1. TiFeMoIr5 (space group P4/nmm): ML-PBEsol+SOC room-temperature resistivity 24.8 μΩ-cm
2. TaC on c-BN(001): ML-r2SCAN specific interfacial energy 4.17 J/m²
3. Fm3̄m Mg₂Sn(111) covered by Pnnm FeSe₂(010): ML-r2SCAN+rVV10 (remark: this method failed a lab check) work per unit area to separate the interface into two free surfaces 1.01 J/m²
4. La₀.₄₂Ga₀.₃₇Ge₀.₂₁Ox glass: ML-r2SCAN+rVV10 (remark: a learned potential made the glass) Young's modulus E 82 GPa
5. Ba₂Ti₉V₃O₂₆ (space group R3̄), (112̄0) face, from the bulk band edges: ML-r2SCAN+U ionisation energy 5.43 eV
6. titanium diphosphide (space group Pnma), (111) face: ML-r2SCAN electron work function 4.44 eV
7. 4H-SiC(0001̄)–ZrRu₂ interface: ML-r2SCAN with HSE06 band edges (remark: this method failed a lab check) Schottky barrier to the conduction band 1.43 eV
8. TiCo4Al8 (space group I4/mmm): ML-r2SCAN formation energy per atom -0.43 eV/atom